MoB2O6 (Ibam, No. 72) was studied in ML-GW (G₀W₀@HSE06), where its predicted bandgap energy equals 5.39 eV.
Within ML-HSE06 hybrid DFT, RaNaAgGeSe4 (Pmc21) is found to have a predicted bandgap energy of 1.91 eV.
Within ML-HSE06 hybrid DFT, Er2Ti3Ni3Sn2Pd3 (P3m1, No. 156) (remark: 4f levels left out) is found to have a predicted bandgap energy of 0.00 eV.
Within ML-DD-r2SCANH with spin-orbit coupling, SiC6As2H18Br4 (P21/c) is found to have a predicted bandgap energy of 5.54 eV.
Within ML-HSE06 hybrid DFT, PbMo3S6 (P-6m2) is found to have a predicted bandgap energy of 0.86 eV.
Within ML-HSE06 hybrid DFT, Na4H3I (R-3m) is found to have a predicted bandgap energy of 4.48 eV.
Within ML-HSE06 hybrid DFT, ordered Ba1.5Ca0.5NiSi2O7 (Cm, No. 8) is found to have a predicted bandgap energy of 4.88 eV.
Within ML-HSE06 hybrid DFT, SrTaO2N (Pnma, No. 62) is found to have a predicted bandgap energy of 2.04 eV.
MgAlVO4 (P4122, No. 91) was studied in ML-HSE06 hybrid DFT, where its predicted bandgap energy equals 3.05 eV.
La2Pd3GeZn4 (P-4m2, No. 115) was studied in ML-HSE06 hybrid DFT, where its predicted bandgap energy equals 0.00 eV.
Ba8AlH24Os3 (Fm-3m) was studied in ML-HSE06 hybrid DFT, where its predicted bandgap energy equals 0.04 eV.
Within ML-HSE06 hybrid DFT, Si2CoBr5 (Cm, No. 8) is found to have a predicted bandgap energy of 2.29 eV.